At the ML-r2SCAN meta-GGA level, Mg₃InGa₄SnRh₃O₁₆ (space group R3c) shows a high-frequency dielectric constant ε∞ (r2SCAN) of 5.3. According to ML-HSE06 hybrid DFT, Ba2Ti6V2MoO16 (space group P1) has an electronic dielectric constant of 5.9.